Surrogate-model predictions

| compound | case | theory | binding energy when E_F lies at the conduction band's bottom [eV] |
|---|---|---|---|
| polar orthorhombic HfO2 | first-neighbour pair formed by a single C atom replacing O and a single F interstitial | surrogate HSE06 | 0.01 |